Surrogate-model predictions

Calculations on PdGe(101) covered by YCo5(10-10) with ML-predicted r²SCAN+rVV10 yield an ideal work of separation of 3.47 J m⁻². With ML-predicted r²SCAN+rVV10, we obtain for Sn(101) covered by PtGe2(010) an ideal work of separation of 1.56 J m⁻². With ML-predicted r²SCAN+rVV10, we obtain for R-3m HgIn(01-12) on P21/m PbTi3O7(001) (remark: this method failed a lab check: work of separation) an ideal work of separation of 0.69 J m⁻². With ML-predicted r²SCAN+rVV10, we obtain for P63/mcm Y5Si3(10-10) on Immm RbO(013) (remark: this method failed a lab check: work of separation) an ideal work of separation of 0.33 J m⁻². With ML-predicted r²SCAN+rVV10, we obtain for Rh(111) covered by Hf2Ge(112) an ideal work of separation of 4.89 J m⁻². With ML-predicted r²SCAN+rVV10, we obtain for Pm-3m ThTe(100) on Fm-3m Ir(100) an ideal work of separation of 6.24 J m⁻². Calculations on tetragonal BaTiO3(210) covered by BaZnOS(010) with ML-predicted r²SCAN+rVV10 yield an ideal work of separation of 0.82 J m⁻². With ML-predicted r²SCAN+rVV10, we obtain for Ir(001) in contact with Al-terminated Ti2AlN(0001) (remark: this method has passed no lab check, and failed one on pairs that react) an ideal work of separation of 5.73 J m⁻². With ML-predicted r²SCAN+rVV10, we obtain for CoGa(110) covered by Ag(110) an ideal work of separation of 2.54 J m⁻². Calculations on Pm-3m LaSn3(111) on Fm-3m CeO2(111) with ML-predicted r²SCAN+rVV10 (remark: this method failed a lab check: work of separation) yield an ideal work of separation of 1.17 J m⁻². Calculations on Ca2Ge(100) covered by TaSb2(10-1) with ML-predicted r²SCAN+rVV10 (remark: this method failed a lab check: work of separation) yield an ideal work of separation of 1.3 J m⁻². Calculations on K2PdCl4(001) covered by SrO(100) with ML-predicted r²SCAN+rVV10 yield an ideal work of separation of 0.46 J m⁻².